{"compound": "AgHgMg3PS7", "space_group": "No. 1", "method": "ML-DFT (r2SCAN)", "mean electron mass [electron masses]": 0.4}
{"compound": "cubic double perovskite CrNbO6Sr2", "method": "ML-DFT (r2SCAN)", "mean electron mass [electron masses]": 0.7}
{"compound": "barium tetrafluoroborate", "space_group": "No. 166", "method": "ML-DFT (r2SCAN)", "mean electron mass [electron masses]": 0.6}
{"compound": "LiMoO6V", "space_group": "No. 146", "method": "ML-r²SCAN+rVV10", "mean electron mass [electron masses]": 4}
{"compound": "La2NiS5Zn", "space_group": "No. 62", "method": "ML-r²SCAN+rVV10", "mean electron mass [electron masses]": 2.2}
{"compound": "AuGd3S7Sn", "space_group": "No. 173", "method": "ML-DFT (r2SCAN)", "mean electron mass [electron masses]": 1.2}
{"compound": "O20Tc3Ti7", "space_group": "No. 109", "method": "ML-r²SCAN+U", "mean electron mass [electron masses]": 3}
{"compound": "Ba3ScIn3As2O14", "space_group": "C2/c", "method": "ML-DFT (r2SCAN)", "mean electron mass [electron masses]": 0.4}
{"compound": "LiNpSe3Tl", "space_group": "No. 63", "method": "ML-r²SCAN+rVV10", "mean electron mass [electron masses]": 4}
{"compound": "(N2H5)4(P4O12)", "space_group": "P-1", "method": "ML-r²SCAN+rVV10", "mean electron mass [electron masses]": 0.6}
{"compound": "TiN2O2F6", "space_group": "P-3m1", "method": "ML-r²SCAN+rVV10", "mean electron mass [electron masses]": 7}
{"compound": "CeCs3La2Te6", "space_group": "No. 12", "method": "ML-r²SCAN+rVV10", "mean electron mass [electron masses]": 9}